# Properties predicted by machine learning for materials that may not exist

Crystal	Space group	System	Functional	Remark	Result
monolayer TiS3 on W(100)	-	-	ML-r2SCAN+rVV10	-	rigid work of separation 6.12 J/m²
HfTiTa4O8P4	Pc	(100) surface	ML-r2SCAN	-	surface energy σ 0.90 J/m²
HfS$_2$ monolayer supported on RhTe$_2$	-	-	ML-r2SCAN+rVV10 with HSE06 band edges	this method failed a lab check	Schottky barrier to the conduction band 0.33 eV
triclinic C$_{10}$H$_9$Cl$_2$NO$_3$	#2	-	ML-r2SCAN+rVV10	-	heat of formation -0.28 eV per atom
orthorhombic Al$_4$GaSiMoP$_8$	#62	-	ML-r2SCAN+rVV10	-	shear modulus G 51 GPa
cubic Cs$_3$AsS$_3$	#198	(100) slab	ML-r2SCAN+rVV10	-	surface energy σ 0.26 J/m²
Sc3AlC2	P63/mmc	(0001) surface	ML-RPBE	-	RPBE adsorption energy of O -3.06 eV
orthorhombic Nb$_3$Na$_3$K$_4$O$_{11}$	#33	-	ML-r2SCAN	-	ε$_∞$ (r2SCAN) 2.85